Q: What does ML-r2SCAN+U give for La4Mn3Cu13RhO19 [P63/m]?
A: The log moment slope with log volume is 0.20.